KSr4(LaO3)3 (Ama2, #40) | ML-r2SCAN | Fröhlich polaron coupling constant for holes: 6.5
AgLaAl4Te8 (C2, #5) | ML-r2SCAN+rVV10 and r2SCAN | Fröhlich polaron coupling constant for holes: 0.88
CaSb (C2, #5) | ML-r2SCAN | Fröhlich polaron coupling constant for holes: 0.52
CaScSe2F (P31m, #157) | ML-r2SCAN | Fröhlich polaron coupling constant for holes: 1.68
Ag2Ga2Te3S (C2, #5) | ML-r2SCAN | Fröhlich polaron coupling constant for holes: 0.38
Cd2Al2Se3S2 (P-3m1, #164) | ML-r2SCAN+rVV10 and r2SCAN | Fröhlich polaron coupling constant for holes: 2.05
Mn2WO5 (C2, #5) | ML-r2SCAN | Fröhlich polaron coupling constant for holes: 4.2
K3OCl (P-1) | ML-r2SCAN+rVV10 and r2SCAN | Fröhlich polaron coupling constant for holes: 12.2
Fr2Cs2CdHgF8 (I4/mmm, #139) | ML-r2SCAN | Fröhlich polaron coupling constant for holes: 8.9
C18H20N4NiO6 (P-1, #2) | ML-r2SCAN+rVV10 and r2SCAN | Fröhlich polaron coupling constant for holes: 4.4
BaNiPtO6 (I4_1md, #109) | ML-r2SCAN+U | Fröhlich polaron coupling constant for holes: 2.28
CuAlGeSe4 (I-4, #82) | ML-r2SCAN+rVV10 and r2SCAN | Fröhlich polaron coupling constant for holes: 0.44
NaPuWO4(SO4) (I-4) | ML-r2SCAN | Fröhlich polaron coupling constant for holes: 12.1
HfP2O6F2 (P-3m1, #164) | ML-r2SCAN+rVV10 and r2SCAN | Fröhlich polaron coupling constant for holes: 5.1
TiIrSb (F-43m, #216) | ML-r2SCAN | Fröhlich polaron coupling constant for holes: 0.41
KSr4La3LuAl3O15 (P1, #1) | ML-r2SCAN | Fröhlich polaron coupling constant for holes: 6.8